{"compound": "K2SnCl6", "space_group": "P4/mnc", "method": "ML-r2SCAN + spin-orbit coupling", "conduction spin splitting coefficient α [eV Å]": 0.000}
{"compound": "BeSiB2N4", "space_group": "Cc, #9", "method": "ML-r2SCAN + spin-orbit coupling", "conduction spin splitting coefficient α [eV Å]": 0.038}
{"compound": "AgZnScF6", "space_group": "P-31c, #163", "method": "ML-r2SCAN + spin-orbit coupling", "conduction spin splitting coefficient α [eV Å]": 0.000}
{"compound": "Ag2AlO(BO3)", "space_group": "P-3, #147", "method": "ML-r2SCAN + spin-orbit coupling", "conduction spin splitting coefficient α [eV Å]": 0.000}
{"compound": "C2Rb6BaF4O5", "space_group": "P21/c, #14", "method": "ML-r2SCAN + spin-orbit coupling", "conduction spin splitting coefficient α [eV Å]": 0.000}
{"compound": "K2CaCdBi2", "space_group": "Ibam", "method": "ML-r2SCAN + spin-orbit coupling", "conduction spin splitting coefficient α [eV Å]": 0.000}
{"compound": "Cu2MgGeSe4", "space_group": "Pmn21", "method": "ML-r2SCAN + spin-orbit coupling", "conduction spin splitting coefficient α [eV Å]": 0.119}
{"compound": "CaAl2Se4", "space_group": "Cccm", "method": "ML-r2SCAN + spin-orbit coupling", "conduction spin splitting coefficient α [eV Å]": 0.000}
{"compound": "Sr2CaB6O12", "space_group": "R-3, #148", "method": "ML-r2SCAN + spin-orbit coupling", "conduction spin splitting coefficient α [eV Å]": 0.000}
{"compound": "AgMgGdSe3", "space_group": "Cm, #8", "method": "ML-r2SCAN + spin-orbit coupling", "conduction spin splitting coefficient α [eV Å]": 0.078}
{"compound": "Na2Ba3CeO6", "space_group": "C2/m, #12", "method": "ML-r2SCAN + spin-orbit coupling", "conduction spin splitting coefficient α [eV Å]": 0.000}
{"compound": "K2CaBr4", "space_group": "Pbam", "method": "ML-r2SCAN + spin-orbit coupling", "conduction spin splitting coefficient α [eV Å]": 0.000}
{"compound": "Se3P14", "space_group": "P21/c, #14", "method": "ML-r2SCAN + spin-orbit coupling", "conduction spin splitting coefficient α [eV Å]": 0.000}
{"compound": "BaMoO4", "space_group": "I41/a", "method": "ML-r2SCAN + spin-orbit coupling", "conduction spin splitting coefficient α [eV Å]": 0.000}
{"compound": "ZrSn2F8", "space_group": "C2/m", "method": "ML-r2SCAN + spin-orbit coupling", "conduction spin splitting coefficient α [eV Å]": 0.000}
{"compound": "NaSr6Nb(BO3)6", "space_group": "R-3, #148", "method": "ML-r2SCAN + spin-orbit coupling", "conduction spin splitting coefficient α [eV Å]": 0.000}
{"compound": "Ba2ScNO6", "space_group": "Fm-3m", "method": "ML-r2SCAN + spin-orbit coupling", "conduction spin splitting coefficient α [eV Å]": 0.000}
{"compound": "Cd3Zn5Br16", "space_group": "P2/m, #10", "method": "ML-r2SCAN + spin-orbit coupling", "conduction spin splitting coefficient α [eV Å]": 0.000}
{"compound": "FrH", "space_group": "Pm-3m", "method": "ML-r2SCAN + spin-orbit coupling", "conduction spin splitting coefficient α [eV Å]": 0.000}
{"compound": "C17H13F3O", "space_group": "P-1, #2", "method": "ML-r2SCAN + spin-orbit coupling", "conduction spin splitting coefficient α [eV Å]": 0.000}
{"compound": "RaNdAgTe3", "space_group": "Cmcm", "method": "ML-r2SCAN + spin-orbit coupling", "conduction spin splitting coefficient α [eV Å]": 0.000}
{"compound": "RbKGa2Br8", "space_group": "R-3, #148", "method": "ML-r2SCAN + spin-orbit coupling", "conduction spin splitting coefficient α [eV Å]": 0.000}
{"compound": "ZrSnF6", "space_group": "P2/c, #13", "method": "ML-r2SCAN + spin-orbit coupling", "conduction spin splitting coefficient α [eV Å]": 0.000}
{"compound": "K2Ti(OH)6", "space_group": "R-3, #148", "method": "ML-r2SCAN + spin-orbit coupling", "conduction spin splitting coefficient α [eV Å]": 0.000}